# A fitted model's guesses for materials that may not exist (not first-principles results)

tetragonal Al4AuPd3La2 (space group P-4m2) by ML-DFT (r2SCAN) => S-wave velocity VS 1.59 km s⁻¹
Ca2Pd3O8 (space group C2/m) by ML-DFT (r2SCAN) => S-wave velocity VS 2.99 km s⁻¹
tetragonal SnOs4La2Si3 (space group P-4m2) by ML-DFT (r2SCAN) => S-wave velocity VS 2.45 km s⁻¹
BaNiPuSe3 (space group Cmcm) by ML-r2SCAN+rVV10 => S-wave velocity VS 1.94 km s⁻¹